# Output of a DFT surrogate

Calculations on ScTh₂O₃ (space group P3̄m1) with ML-r2SCAN yield a formation energy per atom of -2.93 eV/atom.